Estimated by a model fitted to DFT

Formula, Functional, Remark, Ideal work of separation [J/m2]
Fm-3m HfN(100) on I4/mmm Na2HgO2(110), ML-estimated r2SCAN+rVV10, this method failed a lab check: work of separation, 3.3